Machine-learning estimates for real and hypothetical materials (not first-principles results)

| Crystal | Space group | Method | Shear modulus [GPa] |
|---|---|---|---|
| Ta4KrF22 | P1 | ML-r²SCAN+rVV10 | 7.3 |
| ScLi2P2 | I4/mmm | ML-DFT (r2SCAN) | 35.3 |
| rhombohedral BaCa3Mg8Al8 | R-3m | ML-DFT (r2SCAN) | 34.1 |
| Co9Ga8Bi2 | P4/mmm | ML-DFT (r2SCAN) | 41.2 |
| tetragonal FrNa2NbS4 | I-42m | ML-r²SCAN+rVV10 | 9.2 |
| trigonal Zn2Te9Ir3Ru | P3m1 | ML-r²SCAN+rVV10 | 37.3 |
| orthorhombic Y4O4S3 | Amm2 | ML-DFT (r2SCAN) | 46.3 |
| orthorhombic Ca2Y2Rh3 | Fmm2 | ML-DFT (r2SCAN) | 25.5 |
| hexagonal BaNiSb | P6_3/mmc | ML-r²SCAN+rVV10 | 25.5 |
| monoclinic BaY2WTe6 | P2_1/m | ML-DFT (r2SCAN) | 18.3 |
| DyPSe3S | C2/m | ML-r²SCAN+rVV10 | 12.9 |
| tetragonal Nb2MoRh9 | P4/mmm | ML-DFT (r2SCAN) | 163 |
| rhombohedral CaCdTe2 | R3m | ML-r²SCAN+rVV10 | 6.1 |
| ZrC | P-3m1 | ML-DFT (r2SCAN) | 160 |
| monoclinic CdZn3As2N6 | P2_1 | ML-r²SCAN+rVV10 | 72 |
| triclinic In9Si2Ge6Ru12Au4 | P1 | ML-DFT (r2SCAN) | 60 |
| tetragonal LiRh3Ni12 | P4/mmm | ML-DFT (r2SCAN) | 94 |
| monoclinic AlTa7O19 | C2 | ML-DFT (r2SCAN) | 77 |
| hexagonal FeSb3O6 | P6_3/mmc | ML-r²SCAN+U | 21.4 |
| orthorhombic Ca3Ti2Zn11In6Pt8 | Pmma | ML-DFT (r2SCAN) | 43.3 |
| orthorhombic Ca2Cr2InNiRu3 | Pmm2 | ML-DFT (r2SCAN) | 40.7 |
| tetragonal Ba2SrO(O2)2 | I4/mmm | ML-DFT (r2SCAN) | 41.0 |
| C12H33F12N6NaO12Si2 | P-1 | ML-r²SCAN+rVV10 | 7.6 |
| tetragonal Hf2Co2Ir2ZnAl | P-4m2 | ML-DFT (r2SCAN) | 81 |